Estimates for ideal, clean interfaces

1. TiRe(100) [Pm-3m] deposited on Tm(10-11) [P6_3/mmc]: ML-r2SCAN+rVV10 work of separation 4.02 J/m²
2. LaPb3(100) [Pm-3m] deposited on HfO2(001) [P4_2/nmc]: ML-r2SCAN+rVV10 (remark: this method failed a lab check: work of separation) work of separation 1.26 J/m²
3. SiO2(01-11) [P3_221] deposited on SrCl2(110) [Fm-3m]: ML-r2SCAN+rVV10 work of separation 1.08 J/m²
4. CdP2(100) [Pna2_1] deposited on RbSmO2(10-14) [R-3m]: ML-r2SCAN+rVV10 work of separation 0.68 J/m²